- trigonal Ba$_{4}$(SeH)(OH)$_{7}$ [P3m1, no. 156]: ML-DFT-HSE06 predicted band gap 4.15 eV
- trigonal TiCr$_{3}$Al$_{2}$C$_{2}$ [P3m1, no. 156]: ML-DFT-r2SCAN bulk modulus 152 GPa
- HfSnO4 [Pmmm]: ML-DFT-r2SCAN r2SCAN-calculated ε$_{inf}$ 4.21
- CuAl2 on Si(001): ML-DFT-r2SCAN energy per unit interface area 1.06 J/m2
- cubic La$_{3}$InO [Pm-3m, no. 221]: ML-r²SCAN+rVV10 bulk modulus 73 GPa
- interface of LaAl$_{x}$Lu$_{1-x}$O$_{3}$ (x = 0.25) with NaTaO$_{3}$ on a (001) Ba$_{0.5}$Ca$_{0.5}$Zr$_{0.75}$Ti$_{0.25}$O$_{3}$ substrate: an ML model of a dielectric-dependent hybrid + SOC (remark: this method failed a lab check) conduction band lineup (NaTaO$_{3}$ measured from LaAl$_{0.25}$Lu$_{0.75}$O$_{3}$) -2.79 eV
- Fm-3m Ag(111) on Fd-3m La2Zr2O7(110): ML-r²SCAN+rVV10 with HSE06 band edges (remark: this method failed a lab check) Schottky barrier height for electrons 2.28 eV
- triclinic Li$_{4}$CoO$_{4}$ [P-1, no. 2]: ML-r²SCAN+U (remark: without LO-TO splitting) highest phonon wavenumber at q = 0 (without LO–TO splitting) 726 cm⁻¹
- γ-La, dilute solid solution of tungsten: ML-DFT-r2SCAN solution energy relative to the elemental solute 1.88 eV
- monoclinic V$_{3}$In$_{10}$C$_{8}$(511) [Cm, no. 8]: ML-DFT-r2SCAN workfunction 4.06 eV
- interface of Zn$_{0.25}$Mg$_{0.75}$Se$_{0.75}$Te$_{0.25}$ with In$_{0.1875}$Al$_{0.8125}$As$_{0.125}$Sb$_{0.875}$ on a (001) GaSb substrate: ML-HSE06 + SOC (remark: this method failed a lab check) valence band lineup (Zn$_{0.25}$Mg$_{0.75}$Se$_{0.75}$Te$_{0.25}$ measured from In$_{0.1875}$Al$_{0.8125}$As$_{0.125}$Sb$_{0.875}$) -1.45 eV
- orthorhombic Ni$_{3}$CaTa$_{2}$O$_{9}$ [Imm2, no. 44]: ML-DFT-HSE06 predicted band gap 4.02 eV
- WSi$_{2}$/AlGaAs$_{2}$(001) metal-semiconductor junction: ML-DFT-r2SCAN energy per unit interface area 2.10 J/m2
- monoclinic Be$_{2}$Ge$_{2}$As$_{3}$P [C2, no. 5], missing As atom: ML-r²SCAN with HSE06 band edges (remark: further charges may be stable) (+/0) level relative to the valence band maximum 0.33 eV
- rhombohedral SrGe$_{3}$Se$_{4}$ [R3m, no. 160]: ML-r²SCAN+rVV10 predicted band gap 0.68 eV
- monoclinic ZnGaLa$_{2}$SiN$_{5}$(101) [P2$_{1}$, no. 4]: ML-DFT-r2SCAN ionization energy 3.72 eV